Properties predicted by machine learning for known or invented materials (not first-principles results).

[ML-r²SCAN with HSE06 band edges] Li2Mg4Si2SbP5 (P2_1), Vac_Si (remark: further charges may be stable): (+1/0) donor level above the valence band = 0.70 eV
[ML-r²SCAN] Nb5Co4Sb4 (I4/m): ω_p = 1.74 eV
[ML-r²SCAN] Bi5Ru2O12 (C2/m), Bi–Ru antisite pair, charge: 0: formation energy of a close antisite pair = 1.57 eV
[ML-r²SCAN] Mn2Si3NiP3 (Amm2): resistivity ρ at 300 K = 56 micro-ohm cm
[ML-r²SCAN+rVV10] C10H12N2O4Zn (P2/c): formation energy per atom = -0.40 eV atom⁻¹
[ML-r²SCAN] ThTi2InCo3Cu2 (P4/mbm): ω_p = 2.38 eV
[ML-r²SCAN] Ca2RuGa3 (P6_3/mmc): shear modulus of elasticity = 48.7 GPa
[ML-r²SCAN+rVV10] TiTa2O2S4 (P3m1): estimated energy band gap = 0.00 eV